Estimated by a model fitted to DFT

According to ML-estimated r2SCAN+rVV10, Hf (0001) on a KMgF<sub>3</sub> (110) substrate (remark: this method failed a lab check: a work of adhesion's change between two substrates) has an interfacial work of separation of 1 J/m².
According to ML-estimated r2SCAN+rVV10, Y<sub>4</sub>C<sub>5</sub> (010) on Ni (110) has an interfacial work of separation of 3.6 J/m².
According to ML-estimated r2SCAN+rVV10, I-43d Sc4C3(100) on P42/nmc ZrO2(001) has an interfacial work of separation of 2 J/m².
According to ML-estimated r2SCAN+rVV10, Fd-3m Bi2Ru2O7(111) on Fm-3m DyH2(111) has an interfacial work of separation of 3.6 J/m².
According to ML-estimated r2SCAN+rVV10, V<sub>3</sub>Ge (111) on Tl (10-10) has an interfacial work of separation of 2.1 J/m².
At the ML-estimated r2SCAN+rVV10 level, Ni (111) on RbDyO<sub>2</sub> (10-14) (remark: this method failed a lab check: work of separation) shows an interfacial work of separation of 1.1 J/m².
According to ML-estimated r2SCAN+rVV10, YGe (001) on SrAgP (10-10) (remark: this method failed a lab check: work of separation) has an interfacial work of separation of 1.2 J/m².
According to ML-estimated r2SCAN+rVV10, P63/mmc Hf(0001) on P21/m HfTe3(001) has an interfacial work of separation of 2.4 J/m².
According to ML-estimated r2SCAN+rVV10, Pnma Ni2Ge(101) on P21/c As2S3(010) (remark: this method failed a lab check: work of separation) has an interfacial work of separation of 1.1 J/m².
At the ML-estimated r2SCAN+rVV10 level, Ti (0001) on TaGe<sub>2</sub> (10-10) shows an interfacial work of separation of 4.3 J/m².
According to ML-estimated r2SCAN+rVV10, TiC (100) on V<sub>3</sub>Si (100) has an interfacial work of separation of 3.1 J/m².
According to ML-estimated r2SCAN+rVV10, NbGa<sub>3</sub> (101) on ZrIr<sub>3</sub> (111) has an interfacial work of separation of 4.2 J/m².